Machine-learning estimates for possibly hypothetical materials (not simulated directly):

With ML-r²SCAN, we obtain for the Ba₂CuTi₃ (010) surface (space group Fmmm, No. 69) a work function of 2.24 eV.
With ML-r²SCAN, we obtain for the (100) surface of PtZn3 (space group Pm-3n) a work function of 4.30 eV.